{"formula": "film of Na (110) on Ta3N5 (110)", "xc": "ML-r2SCAN+rVV10 with HSE06 band edges", "electron barrier [eV]": 0.02}
{"formula": "Li2VO2(SbO4)", "sg": "P-1, No. 2", "case": "(-1 1 2) facet, from the bulk band edges", "xc": "ML-r2SCAN meta-GGA", "ionization energy [eV]": 8.17}
{"formula": "calcium tin fluoride CaSnF6", "sg": "Fm-3m, No. 225", "case": "C_Sn defect", "xc": "ML-HSE06 hybrid DFT", "remark": "further charges may be stable", "transition level above valence band (0/-1) [eV]": 6.73}
{"formula": "Sn9Ge3W4N16", "sg": "P63, No. 173", "case": "(10-10) facet", "xc": "ML-r2SCAN meta-GGA", "ionization energy [eV]": 4.67}
{"formula": "Sr3SbN", "sg": "Cmcm", "xc": "ML-HSE06 hybrid DFT", "predicted band gap [eV]": 0.88}
{"formula": "thorium vanadium oxide ThV2O7", "sg": "Pa-3, No. 205", "case": "Vac_O defect", "xc": "ML-DD-RSH-CAM", "remark": "further charges may be stable", "transition level above valence band (+1/0) [eV]": 5.56}
{"formula": "Ge/SiGe (43.75% Ge) interface (substrate: GaAs(110))", "xc": "ML-HSE06 + SOC", "remark": "this method failed a lab check", "electron barrier from the first layer into the second [eV]": -0.18}
{"formula": "film of CuZn (110) on NbN (001)", "xc": "ML-r2SCAN+rVV10", "remark": "this method failed a lab check", "work of separation [J/m²]": 1.85}